* monoclinic N₇H₁₄Br₂O₃ (P2₁/c): ML-r²SCAN+rVV10 elastic constant (C12) 15 GPa
* cubic Hf-Fe-Ru-Ni compound HfFeRuNi (F-43m): ML-DFT (r2SCAN) elastic constant (C12) 175 GPa